Properties predicted by machine learning for real and hypothetical materials (not calculations).

We ran ML-r2SCAN+rVV10 with HSE06 band edges on the hexagonal YB$_2$(10$\bar{1}$1)/cubic C(111) interface (remark: this method failed a lab check) and found that its electron Schottky barrier is 4.3 eV.